Estimates, from a fitted model

Columns: ML-estimated band-gap energy [eV]; ML-estimated linear thermal expansion coefficient [ppm/K]; ML-estimated Young modulus [GPa]
Ta2In2SO11 | 4.26, 5.1, 110
AgCl0.25Br0.75 | 2.61, 33.1, 22
Li0.2Na0.8NdTi2O6 | 3.41, 10.8, 210
SrCl1.84Br0.16 | 7.24, 27.0, 39
La3CuSiSe7 | 2.14, 11.2, 76
Na2BaSn0.8Si0.2S4 | 3.28, 20.5, 39
Zn0.3Mg0.7WO4 | 4.09, 8.3, 160
PbCSNCl0.8I0.2 | 3.08, 20.4, 29
Ca2WS5 | 2.08, 14.4, 51
SrCu2SnSe4 | 1.59, 12.9, 52
NaInS1.7Se0.3 | 2.84, 20.4, 62
V2PdSe4 | 0.32, 12.9, 79
NaAgAs2S4 | 2.22, 23.0, 28
SrYBO4 | 6.12, 8.1, 120
Cs1.8K0.2PdBr6 | 1.55, 43.8, 15
orthorhombic BaS3Sn (space group No. 62) | 1.64, 13.6, 69
BeAg2GeS4 | 2.89, 7.2, 66
Rb3SrH5Re3O11 | 3.53, 22.0, 37
F3S4Sn3V | 1.37, 15.9, 43
Bi0.85Y0.15CoO3 | 1.49, 8.6, 140
BCrN3 | 1.88, 8.2, 190
Ag2PtSe2 | 0.47, 14.1, 44
BaMnSe2O6 | 3.82, 17.1, 53
Ag3Bi6S10I | 0.84, 17.6, 47